- orthorhombic Mn$_{2}$VS$_{4}$ (Imma, orthorhombic): ML-r2SCAN+rVV10 min(E$_{non}$-FM) − E$_{FM}$ -7 meV per magnetic atom
- hexagonal BaSrPt$_{4}$Al$_{2}$ (P$\bar{6}$m2, hexagonal): ML-r2SCAN elastic constant C$_{13}$ 40 GPa
- orthorhombic PbGaON (Pca2$_{1}$, orthorhombic): ML-r2SCAN maximum piezoelectric energy-harvesting figure of merit (FOM) 2.42 GPa
- LiSr3Ca3(BO3)3F4 (R3m): ML-r2SCAN conduction-band polaron mass 1.28 m₀